These calculated values have been blurred a little, so none is exact

We ran approximate HSE06 on migration of interstitial P in ZnTe (F-43m) (zinc-blende, charge +1) and found that its hopping barrier for long-range diffusion (in all three dimensions) is 0.82 eV. When the C_Si substitutional defect adjacent to one Zn atom in place of a host Si atom in silicon is calculated with approximate HSE06, the energy of the -1/-2 transition above the valence band top is 0.55 eV. We ran approximate HSE06 on Sc on Hf's site next to W on Hf's site in m-HfO2 and found that its binding energy for Sc_Hf(-1) + W_Hf(+1) → Sc_Hf–W_Hf(0) is 0.78 eV. When the Ca_Y-V_O pair in C-type Y2O3 is calculated with approximate HSE06, the complex binding energy, Ca_Y(-1) + v_O(0) → Ca_Y–v_O(-1) is 0.02 eV. We ran approximate r2SCAN on Si interstitial in the 0 charge state in GaAs (zinc-blende) and found that its hopping barrier for long-range diffusion (in all three dimensions) is 0.2 eV. When a Ge atom occupying a Ga site paired with a Ga vacancy in wurtzite GaN is calculated with approximate HSE06, the binding energy (positive if they attract) (Ge_Ga(+1) + v_Ga(0) → Ge_Ga–v_Ga(+1)) is 0.83 eV. When the C_O-Li_Ga complex in beta-Ga2O3 is calculated with approximate HSE06, the pair binding energy at total charge +2 is 4.15 eV. We ran approximate HSE06 on the Ti_Si-V_Si complex in 4H-SiC (remark: Ti_Si–v_Si can rearrange into a lower defect) and found that its -2/-3 thermodynamic level (from VBM) is 2.51 eV. When C on O's site next to C on O's site in bixbyite In2O3 is calculated with approximate HSE06 (remark: C_O–C_O(+8) is lower with its parts further apart; C_O–C_O(+8) may not be converged; C_O–C_O(+6) may not be converged; a level of C_O–C_O may be missing), the transition level above valence band (+8/+6) is 0.58 eV. We ran approximate HSE06 on Zn substituting for Ga in the first coordination shell of the N_O substitutional defect in crystalline InGaZnO4, with Ga and Zn ordered in rows (remark: the host may rearrange around N_O–Zn_Ga(+2)) and found that its transition level below conduction band (+2/-1) is 1.78 eV. When the F_O-Y_Al pair in α-Al2O3 (R-3c) is calculated with approximate HSE06, the binding energy of the complex formed via F_O(-1) + Y_Al(0) → F_O–Y_Al(-1) is 1.17 eV. We ran approximate HSE06 on the Mg_B-S_N complex in zinc-blende BN and found that its charge-neutral pair binding energy is 5.77 eV. When one N atom in place of a host O atom and one Ta atom in place of a host Hf atom side by side in HfZrO4 (Pc) (an ordered alloy) is calculated with approximate HSE06, the binding energy for all-neutral constituents is 3.59 eV. When the nearest-neighbour configuration of Ta occupying one Sn site and an empty Sn lattice site in rutile SnO2 is calculated with approximate HSE06 (remark: Ta_Sn–v_Sn can rearrange into a lower defect; v_Sn(-4) may not be converged; v_Sn can rearrange into a lower defect), the binding energy (attraction positive) for Ta_Sn(+1) + v_Sn(-4) → Ta_Sn–v_Sn(-3) is 3.03 eV. We ran approximate HSE06 on the nearest-neighbour configuration of Sr substituting for Zr and substitutional N on the O site in monoclinic ZrO2 (P21/c) (remark: N_O–Sr_Zr(0) has rearranged away from the named sites; the host may rearrange around N_O–Sr_Zr(0)) and found that its binding energy of the complex formed via N_O(+2) + Sr_Zr(-2) → N_O–Sr_Zr(0) is 1.88 eV. We ran approximate HSE06 on carbon in place of one oxygen atom in hexagonal La2O3 (remark: the host may rearrange around C_O(+4); the host may rearrange around C_O(+2)) and found that its ε(+4/+2) − E_V is 2.93 eV. We ran approximate HSE06 on substitutional Li on the Al site adjacent to a single Sc atom replacing Al in wurtzite AlN (P63mc) and found that its energy of the +1/0 transition below the conduction band bottom is 5.12 eV. When a complex of B at a Si site and a missing O atom in low quartz (SiO2) is calculated with approximate HSE06, the neutral-state association energy is 3.42 eV. We ran approximate HSE06 on a single Sr atom replacing La in the first coordination shell of the Al vacancy in rhombohedral LaAlO3 (R-3c) (remark: the host may rearrange around Sr_La–v_Al(+1); a lower state of Sr_La–v_Al(+1) may be missing; the host may rearrange around v_Al(+2); a lower state of v_Al(+2) may be missing) and found that its binding energy of the pair in charge state +1 is 1.01 eV. We ran approximate HSE06 on interstitially diffusing Ca, q = +2 in SiGe, ordered as zinc blende (the real alloy is random) and found that its long-range migration barrier (in all three dimensions) is 1.88 eV. We ran approximate HSE06 on the Al interstitial carrying total charge +3 in CaF2 (Fm-3m) (fluorite-type) (remark: 2 of the search's elastic bands or relaxations gave no result, which could hide a lower path) and found that its long-range migration barrier (in all three dimensions) is 1.62 eV. We ran approximate HSE06 on a complex of Al at a C site and substitutional P on the C sublattice in C (Fd-3m) and found that its equilibrium binding energy at mid-gap is -0.43 eV. When the first-neighbour pair formed by the Al_Si substitutional defect and the H_i defect in hafnon, HfSiO4 is calculated with approximate HSE06, the energy lowering upon pairing, Al_Si(0) + H_i(+1) → Al_Si–H_i(+1) is -0.02 eV.